Crystal  Method  Remark  Result
AlGaN2(000-1)/Ni3Sb interface  ML-r²SCAN with HSE06 band edges  this method failed a lab check  electron barrier 2.47 eV
SrF2(110) [Fm-3m]/Ba3GeO(010) [Pnma] heterojunction  ML-r²SCAN+rVV10 with HSE06 band edges  -  valence offset (film less substrate) -6.99 eV